crystal; symmetry; theory; imaginary relative permittivity (2nk) at 633 nm
La4MgAl2Ag; Cm; ML-r²SCAN; 23
Al3ZnSn4Pd5; P312, no. 149; ML-r²SCAN; 23
HfTi2Al3Pd7Pt2; I4/mmm; ML-r²SCAN; 22
CaNiGe; P213, no. 198; ML-r²SCAN; 21
Sr3Ir5; Cmcm, no. 63; ML-r²SCAN; 21
Ca3LaV3Au10; P-3, no. 147; ML-r²SCAN; 17
ScY4P5; Immm, no. 71; ML-r²SCAN; 11
Ba2PdAg3Sn4; P-4m2, no. 115; ML-r²SCAN; 9